Surrogate-model predictions

Cl on O's site next to Fe on Zn's site in wurtzite ZnO was studied in estimated HSE06 (remark: shallow levels aren't counted), where its E(+2/+1) − E_VBM equals 1.01 eV.

The Hf_Si-Nb_Si pair in α-quartz SiO2 was studied in estimated HSE06 (remark: shallow levels aren't counted), where its ε(+1/0) referenced to the valence band edge equals 4.46 eV.

Within surrogate HSE06, In replacing a Hf atom next to Nb at a Hf site in monoclinic HfO2 [P21/c] (remark: shallow levels aren't counted) is found to have a thermodynamic 0/-1 level above the valence band of 4.02 eV.

Within surrogate HSE06 hybrid DFT, Se on Si's site next to interstitial vanadium (V, which isn't a vacancy) in 4H-SiC [P63mc] (remark: shallow levels aren't counted) is found to have a transition level above valence band (+4/+3) of 0.5 eV.

Within ML-predicted HSE06, C at a S site next to Ge in place of one Mo atom in 2H-MoS2 [P63/mmc] (remark: shallow levels aren't counted) is found to have a (-1/-2) level measured from the valence band maximum of 0.92 eV.

B at a site normally held by Al next to Lu on the Al sublattice in wurtzite AlN [P63mc] was studied in ML-predicted HSE06 (remark: shallow levels aren't counted), where its thermodynamic charge transition level (+1/0) from the valence band equals 0.84 eV.

A single Pt atom replacing Si paired with Ge occupying one Si site at nearest-neighbour distance in diamond cubic Si was studied in estimated HSE06 (remark: shallow levels aren't counted), where its thermodynamic +1/0 level above the valence band equals 0.34 eV.

A Cu atom occupying a Ga site next to a Sr_Ga substitution in zinc-blende GaAs was studied in estimated HSE06 (remark: shallow levels aren't counted), where its transition level above valence band (+1/0) equals 0.04 eV.

The nearest-neighbour pair of a single Li interstitial and one N atom in an interstitial position in wurtzite GaN [P63mc] was studied in ML-HSE06 (remark: shallow levels aren't counted), where its location of ε(+1/0) above the valence band edge equals 1.72 eV.

Within ML-estimated HSE06, a complex of one B atom in place of a host In atom and a single Al atom replacing Ga at nearest-neighbour separation in InGaZnO4 [P2/m] (an ordered alloy) (remark: shallow levels aren't counted) is found to have a thermodynamic +1/0 level above the valence band of 0.35 eV.

One Zn atom in place of a host Si atom in the first coordination shell of Ba occupying one Si site in β-Si3N4 was studied in ML-predicted HSE06 (remark: shallow levels aren't counted), where its -2/-3 ionization level above the VBM equals 2.92 eV.

Within ML-predicted HSE06, Sc occupying one Hf site directly beside substitutional Mn on the Zr site in HfZrO4 [Pc] (an ordered alloy) (remark: shallow levels aren't counted) is found to have a (-1/-2) level measured from the valence band maximum of 2.13 eV.